Surrogate-model predictions

Crystal & Functional & Work of separation [J m⁻²] \\
\hline
face-centered cubic Pt(110) on a tetragonal TiAl(110) substrate & ML-estimated r2SCAN+rVV10 & 5.52 \\
P4/mmm NbIr(110) on Pm-3m RuAl(110) & ML-estimated r2SCAN+rVV10 & 5.37 \\
Pnnm CrB4(001) on Pm-3m TbZn(110) & ML-estimated r2SCAN+rVV10 & 3.31 \\
hexagonal VB$_{2}$(10$\bar{1}$2) on an inverse perovskite Ti$_{3}$AlN(110) substrate & ML-estimated r2SCAN+rVV10 & 5.05 \\
B2 PrHg(110) on a cubic Laves phase NdMg$_{2}$(110) substrate & ML-estimated r2SCAN+rVV10 & 1.82 \\
P63/mcm Zr5Si3(10-10) on P4/nmm ZrSiSe(001) & ML-estimated r2SCAN+rVV10 & 2.08 \\
orthorhombic Ru$_{2}$Si(100) on a body-centered cubic Nb(110) substrate & ML-estimated r2SCAN+rVV10 & 5.52 \\
CsCl-type ErMg(110) on an orthorhombic ZrPtGe(001) substrate & ML-estimated r2SCAN+rVV10 & 3.26 \\
cubic ScPd$_{3}$(100) on a monoclinic NbAs$_{2}$(20$\bar{1}$) substrate & ML-estimated r2SCAN+rVV10 & 2.84 \\
cementite-type Cr$_{3}$C(010) on a cubic MgAg(111) substrate & ML-estimated r2SCAN+rVV10 & 3.17 \\
P-3m1 Ag2BaS2(0001) on R-3m Th3N4(0001) & ML-estimated r2SCAN+rVV10 & 0.91 \\
body-centered cubic Li(110) on an orthorhombic perovskite SrNbO$_{3}$(100) substrate & ML-estimated r2SCAN+rVV10 & 1.12 \\